Machine-learning estimates for real and hypothetical materials:

When the LaPd3(100)/RbLuS2(10-14) interface, lattice match 3 is calculated with ML-r²SCAN+rVV10 (remark: this method failed a lab check), the interface separation energy is 1.38 J/m^2. When the Al(111)/Mo2N(101) interface is calculated with ML-r²SCAN+rVV10 (remark: this method failed a lab check), the interface separation energy is 4.21 J/m^2. When the ErSb(100)/BaZrN2(001) interface is calculated with ML-r²SCAN+rVV10 (remark: this method failed a lab check), the interface separation energy is 0.73 J/m^2. When Fd-3m ZnCr2O4(111) on P4/nmm BiOCl(001), fit 2 is calculated with ML-r²SCAN+rVV10 (remark: this method failed a lab check), the interface separation energy is 0.41 J/m^2. When Pnnm CrB4(001) on P-3m1 CaZn2P2(0001) is calculated with ML-r²SCAN+rVV10 (remark: this method failed a lab check), the interface separation energy is 1.73 J/m^2. We ran ML-r²SCAN+rVV10 on the Sc2O3(110)/GdAlO3(001) interface (remark: this method failed a lab check) and found that its interface separation energy is 2.18 J/m^2. When the Ca2SiO4(010)/VAl2(10-11) [P6/mmm] interface is calculated with ML-r²SCAN+rVV10 (remark: this method failed a lab check), the interface separation energy is 1.22 J/m^2. We ran ML-r²SCAN+rVV10 on the MgCl2(0001)/La2O2Te(103) interface (remark: this method failed a lab check) and found that its interface separation energy is 0.27 J/m^2. We ran ML-r²SCAN+rVV10 on the ZrTe(11-20)/AlN(10-10) interface (remark: this method failed a lab check) and found that its interface separation energy is 1.63 J/m^2. We ran ML-r²SCAN+rVV10 on the PtSe2(0001)/Sr2Ge(100) interface (remark: this method failed a lab check) and found that its interface separation energy is 0.93 J/m^2. When the WSe2(0001)/Sb2Te(0001) interface is calculated with ML-r²SCAN+rVV10 (remark: this method failed a lab check), the interface separation energy is 0.32 J/m^2. When the Cs2O(10-14)/BaSrTi2O6(100) [perovskite (110)] interface is calculated with ML-r²SCAN+rVV10 (remark: this method failed a lab check), the interface separation energy is 0.78 J/m^2. We ran ML-r²SCAN+rVV10 on the Ta2Te3(20-1)/BaSiO3(001) interface (remark: this method failed a lab check) and found that its interface separation energy is 0.29 J/m^2. When the OsP2(101)/BaS(100) interface is calculated with ML-r²SCAN+rVV10 (remark: this method failed a lab check), the interface separation energy is 0.88 J/m^2. We ran ML-r²SCAN+rVV10 on the Cu6Sn5(001)/NbRu(101) interface (remark: this method failed a lab check) and found that its interface separation energy is 2.99 J/m^2. We ran ML-r²SCAN+rVV10 on P63/mmc Ho(10-11) on Pnma SrTa2O6(001) (remark: this method failed a lab check) and found that its interface separation energy is 2.41 J/m^2. When the KI(100)/Pr2O2Se(0001) interface is calculated with ML-r²SCAN+rVV10 (remark: this method failed a lab check), the interface separation energy is 0.31 J/m^2. We ran ML-r²SCAN+rVV10 on the TbAsO4(100)/Sr2PdO3(001) interface (remark: this method failed a lab check) and found that its interface separation energy is 0.79 J/m^2. When the ZrSi2(021)/ZrSi2(010) interface is calculated with ML-r²SCAN+rVV10 (remark: this method failed a lab check), the interface separation energy is 3.03 J/m^2. We ran ML-r²SCAN+rVV10 on the Cs(100)/DyH2(111) interface (remark: this method failed a lab check) and found that its interface separation energy is 0.30 J/m^2. We ran ML-r²SCAN+rVV10 on the Er(10-10)/ZnTe(110) interface (remark: this method failed a lab check) and found that its interface separation energy is 1.84 J/m^2. We ran ML-r²SCAN+rVV10 on P-3m1 SnS2(0001) on Fm-3m TiN(100) (remark: this method failed a lab check) and found that its interface separation energy is 1.10 J/m^2. When the PbS(100)/Rb2S5(001) interface is calculated with ML-r²SCAN+rVV10 (remark: this method failed a lab check), the interface separation energy is 0.36 J/m^2. When Fm-3m Fe3Al(100) on C2/m Ga2O3(100) is calculated with ML-r²SCAN+rVV10 (remark: this method failed a lab check), the interface separation energy is 1.93 J/m^2. When the Tl(10-11)/TbHg(110) interface is calculated with ML-r²SCAN+rVV10 (remark: this method failed a lab check), the interface separation energy is 1.51 J/m^2. We ran ML-r²SCAN+rVV10 on the Ag3Sn(100)/CaWO4(112) interface (remark: this method failed a lab check) and found that its interface separation energy is 0.50 J/m^2. When the Pt2Si(101)/WSe2(0001) interface is calculated with ML-r²SCAN+rVV10 (remark: this method failed a lab check), the interface separation energy is 0.67 J/m^2. We ran ML-r²SCAN+rVV10 on the Pm(0001)/rhombohedral CuAlO2(01-12) interface (remark: this method failed a lab check) and found that its interface separation energy is 1.77 J/m^2. When P63/mmc K3P(10-10) on P21/c LaTaO4(100) is calculated with ML-r²SCAN+rVV10 (remark: this method failed a lab check), the interface separation energy is 0.79 J/m^2. When Fm-3m K2O(110) on Fm-3m PbS(111) is calculated with ML-r²SCAN+rVV10 (remark: this method failed a lab check), the interface separation energy is 1.01 J/m^2. We ran ML-r²SCAN+rVV10 on the LiTa3O8(110)/FeAl6(001) interface (remark: this method failed a lab check) and found that its interface separation energy is 1.33 J/m^2. When the CuAl(10-1)/BaO2H2(10-1) interface is calculated with ML-r²SCAN+rVV10 (remark: this method failed a lab check), the interface separation energy is 1.20 J/m^2.